# A fitted model's guesses for materials that may not exist

Ni on V's site in CeCdV2O8 (I-4m2) was studied in ML-r2SCAN with HSE06 band edges (remark: further charges may be stable), where its trap level E_t − E_v (+1/0) equals 1.28 eV.

Within ML-DFT-HSE06, N at the O position in Rh2O3(II) (remark: further charges may be stable) is found to have a trap level E_t − E_v (+1/0) of 0.28 eV.

Within ML-DFT-HSE06, Cl at the S position in HfS3 (Cmcm, #63) (remark: further charges may be stable) is found to have a trap level E_t − E_v (+1/0) of 1.67 eV.

N at the O position in CrP5O15 (Pc, #7) was studied in ML-DFT-HSE06 (remark: further charges may be stable), where its trap level E_t − E_v (+1/0) equals 0.10 eV.

O at the P position in CdIn4P4S (R3m, #160) was studied in ML-r2SCAN with HSE06 band edges (remark: further charges may be stable), where its trap level E_t − E_v (+1/0) equals 1.28 eV.

An O interstitial in In2MoO5 (P2_1/c, #14) was studied in ML-r2SCAN with HSE06 band edges (remark: further charges may be stable), where its trap level E_t − E_v (+1/0) equals 0.55 eV.

Within ML-DFT-HSE06, Ag on O's site in YVO4 (I41/amd) (remark: further charges may be stable) is found to have a trap level E_t − E_v (+1/0) of 3.06 eV.

Within ML-DFT-HSE06, W on Nb's site in NbFeO4 (I41/amd) (remark: further charges may be stable) is found to have a trap level E_t − E_v (+1/0) of 3.05 eV.

A vacancy on the O sublattice in SrIn2GeO6 (Iba2, #45) was studied in ML-DD-RSH-CAM (remark: further charges may be stable), where its trap level E_t − E_v (+1/0) equals 4.04 eV.

Sn at the In position in InSb (F-43m, #216) was studied in ML-r2SCAN+rVV10 with HSE06 band edges (remark: further charges may be stable), where its trap level E_t − E_v (+1/0) equals 0.36 eV.

A vacancy on the O sublattice in LuSc3O6 (C2, #5) was studied in ML-DD-RSH-CAM (remark: further charges may be stable), where its trap level E_t − E_v (+1/0) equals 5.10 eV.

Hf at the La position in BaLa2O4 (Pnma, #62) was studied in ML-DFT-HSE06 (remark: further charges may be stable), where its trap level E_t − E_v (+1/0) equals 4.59 eV.

A S-on-Ga antisite defect in Ga2S3 (I4_1/amd, #141) was studied in ML-DFT-HSE06 (remark: further charges may be stable), where its trap level E_t − E_v (+1/0) equals 0.89 eV.

Within ML-r2SCAN with HSE06 band edges, Cr on Ca's site in Sr4CaO5 (I4/m) (remark: further charges may be stable) is found to have a trap level E_t − E_v (+1/0) of 3.16 eV.

S on Li's site in NaLiNpS3 (P21/m) was studied in ML-r2SCAN with HSE06 band edges (remark: further charges may be stable), where its trap level E_t − E_v (+1/0) equals 1.02 eV.

Se at the P position in Li4SrP2 (R-3m, #166) was studied in ML-r2SCAN with HSE06 band edges (remark: further charges may be stable), where its trap level E_t − E_v (+1/0) equals 1.64 eV.

Within ML-r2SCAN with HSE06 band edges, As at the Mo position in Ra6Mg9Mo5N20 (P-1, #2) (remark: further charges may be stable) is found to have a trap level E_t − E_v (+1/0) of 1.06 eV.

Within ML-DD-RSH-CAM, a vacancy on the As sublattice in ordered BeSn0.5Si0.5As2 (I-4, #82) (remark: further charges may be stable) is found to have a trap level E_t − E_v (+1/0) of 0.54 eV.

Within ML-r2SCAN+rVV10 with HSE06 band edges, Mg at the Ag position in AgGaTeS (Cc, #9) (remark: further charges may be stable) is found to have a trap level E_t − E_v (+1/0) of 1.64 eV.

Within ML-r2SCAN with HSE06 band edges, a Ba interstitial in BaZn2Se3 (P-3m1, #164) (remark: further charges may be stable) is found to have a trap level E_t − E_v (+1/0) of 1.68 eV.

Cr on Sc's site in ScAl2N3 (Pnma) was studied in ML-r2SCAN with HSE06 band edges (remark: further charges may be stable), where its trap level E_t − E_v (+1/0) equals 2.20 eV.

Within ML-r2SCAN with HSE06 band edges, O on N's site in SiN2 (Pa-3) (remark: further charges may be stable) is found to have a trap level E_t − E_v (+1/0) of 1.73 eV.

Within ML-DD-RSH-CAM, Ta at the W position in Ag2W2O7 (P-1, #2) (remark: further charges may be stable) is found to have a trap level E_t − E_v (+1/0) of 0.70 eV.

Within ML-r2SCAN+rVV10 with HSE06 band edges, a vacancy on the F sublattice in C32H28F6N8O4Ru (P-1, #2) (remark: further charges may be stable) is found to have a trap level E_t − E_v (+1/0) of 0.45 eV.

A vacancy on the vanadium sublattice in FeVO4 (Cmcm, #63) was studied in ML-r2SCAN with HSE06 band edges (remark: further charges may be stable), where its trap level E_t − E_v (+1/0) equals 1.62 eV.

Within ML-DFT-HSE06, Ta at the Cd position in ordered CdTe0.5Se0.5 (I-42d, #122) (remark: further charges may be stable) is found to have a trap level E_t − E_v (+1/0) of 1.43 eV.

Within ML-r2SCAN with HSE06 band edges, O at the P position in ordered MgSn0.5Ge0.5P2 (I-4, #82) (remark: further charges may be stable) is found to have a trap level E_t − E_v (+1/0) of 0.76 eV.

An Y-on-Rb antisite defect in Rb3CeY3Se8 (R-3m, #166) was studied in ML-DFT-HSE06 (remark: further charges may be stable), where its trap level E_t − E_v (+1/0) equals 1.94 eV.

Within ML-DFT-HSE06, a vacancy on the As sublattice in Ba4SnAs4 (P4_2/nmc, #137) (remark: further charges may be stable) is found to have a trap level E_t − E_v (+1/0) of 0.88 eV.

A Ga-on-Si antisite defect in MgGa2SiAs4 (I-42m, #121) was studied in ML-r2SCAN with HSE06 band edges (remark: further charges may be stable), where its trap level E_t − E_v (+1/0) equals 0.01 eV.

Hf on Ac's site in AcCl3 (P63/m) was studied in ML-DFT-HSE06 (remark: further charges may be stable), where its trap level E_t − E_v (+1/0) equals 3.93 eV.

Within ML-DD-RSH-CAM, a vacancy on the S sublattice in BiGaCo2S6 (P2_1/m, #11) (remark: further charges may be stable) is found to have a trap level E_t − E_v (+1/0) of 0.69 eV.